ML estimates for known or invented materials (not first-principles results).

According to ML-r2SCAN with HSE06 band edges, As vacancy in CaGa2As2 [R-3m] (in the growth that favours it most) (remark: further charges may be stable) has a formation energy for EF in the middle of the band gap of 1.7 eV.

According to ML-DFT-r2SCAN, the (001) surface of Pb2BiIn3S8 [C2/m] has an E_ads(H) from r2SCAN of 0.5 eV.

At the ML-DFT-r2SCAN level, FeGa12Mn3P2 [P-6m2] shows a rigidity modulus of 52 GPa.

At the ML-r2SCAN+rVV10 level, melt-quenched amorphous indium germanium silicon oxide (Ge/(In+Ge+Si) = 0.38, Si/(In+Ge+Si) = 0.18) (remark: a learned potential made the glass) shows a gravimetric density of 5.1 g/cc.

At the ML-DFT-r2SCAN level, Li4Zn3Ge2MoO12 [P2_12_12_1] shows a high-frequency dielectric constant ε∞ of 3.4.

At the ML-r2SCAN+U level, CrScWO6 [P321] shows a bulk elastic modulus of 200 GPa.

According to ML-r2SCAN+rVV10, LuRbSe2 [R-3m] (at T = 300 K) has a lattice thermal conductivity without isotope scattering of 4 W/m·K.

At the ML-DFT-r2SCAN level, the (001) surface of Ga3Ag8BiSb [P4mm] shows a workfunction of 4.4 eV.

According to ML-r2SCAN+rVV10, melt-quenched amorphous silicon boron oxide (B/(Si+B) = 0.44) (remark: a learned potential made the glass) has a formation energy per atom (E_form) of -2.8 eV atom⁻¹.

According to ML-DFT-r2SCAN, the (010) surface plane of PtCuB2O6 [Pmn2_1] has a γ_surf of 0.9 J m⁻².

At the ML-r2SCAN+U level, chromium phosphate [Cmcm] (at T = 300 K) shows a lattice thermal conductivity without isotope scattering of 32 W/m·K.

At the ML-DFT-HSE06 level, the (102) surface of Hf2Pd2InBi [I-42d] (from the bulk band edges) shows a valence band maximum below the vacuum level of 4.2 eV.